ML-G0W0 with spin-orbit coupling predicts that Cu5Hf4S13 (No. 139) has a predicted energy gap of 0.41 eV.

ML-HSE gives CaZn7S16 (No. 36) a predicted energy gap of 2.77 eV.

ML-r2SCAN+rVV10 gives BeMgSe2 (No. 156) (temperature: 300 K) a k_L (no isotope scattering) of 21.7 W/(m·K).

ML-DD-RSH-CAM predicts that a Li_{Sr} center in ordered Sr0.5Ca1.5Ge (No. 26) (remark: further charges may be stable) has an acceptor ionization energy (-/0) of 0.00 eV.

ML-HSE predicts that a W_{Nb} center in NbO(AsO4) (No. 85) (remark: further charges may be stable) has an acceptor ionization energy (-/0) of 3.93 eV.

ML-r2SCAN+rVV10 predicts that the (021) facet of SrSc2Se4 (No. 63) has an IP of 5.84 eV.

ML-r2SCAN+rVV10 with HSE06 band edges predicts that a RbO(001) [Immm]/Ga2Te5(101) [I4/m] heterostructure has a VBO (film − the substrate) of 0.47 eV.

ML-r²SCAN gives the (10-17) surface of MnC3 (R-3m) an E_vac − E_F of 4.24 eV.

ML-r2SCAN+rVV10 predicts that a Va_{S}^0 center in CsBiS2 (No. 166) (S-rich limit) has a formation enthalpy of 2.49 eV.

ML-r²SCAN gives Y3IrAl2Sn3 (P-62m) a formation energy from the elements of -0.74 eV atom⁻¹.

ML-r²SCAN predicts that scandium dissolved at low concentration in Mo (molybdenum) (No. 229) has a solution enthalpy referenced to the pure solute element of -0.13 eV.

ML-HSE gives an Ag_{Hf} center in HfS2 (hafnium disulphide) (No. 194) (remark: further charges may be stable) an acceptor ionization energy (-/0) of 0.60 eV.

ML-r2SCAN+rVV10 predicts that the (021) surface of Cs9Nb2SbS12 (Cc) has a surface energy γ of 0.28 J/m².

ML-r²SCAN gives amorphous W41B59 (remark: a learned potential made the glass) a mass density (ρ) of 13.09 g/cm³.

ML-r²SCAN gives Li6Hf3GaPt6Au2 (No. 86) an electrical resistivity at 300 K of 25.4 uOhm cm.

ML-r2SCAN+rVV10 predicts that MgO(100) [Fm-3m]/Ca3Ti2O7(100) [Cmc21] (remark: this method failed a lab check) has an ideal work of separation of 1.09 J/m².